Machine-learning estimates, not calculations

{"formula": "Ti3Al(10-10) on top of Mg2PN3(100)", "xc": "ML-predicted r²SCAN+rVV10", "remark": "this method failed a lab check: work of separation", "W_sep [J m⁻²]": 2}